BeSbOSe [P2$_1$] was studied in ML-r²SCAN shifted to the HSE06 gap, where its theoretical maximum power conversion efficiency of a 0.5 μm thick solar cell from direct absorption equals 17.0 %. Within ML-r²SCAN+rVV10, Ba$_3$O$_2$S [P$\bar{3}$m1] is found to have a transverse contraction ratio of 0.291. Within ML-DFT (r2SCAN), CsRbNi(CN)$_4$ [C2/c] is found to have a maximum phonon wavenumber of 2223 cm-1. SnCu$_3$Ge$_9$ [C2/m] was studied in ML-DFT (r2SCAN), where its imaginary dielectric function ε$_2$ (interband only) at 1 eV equals 36.3.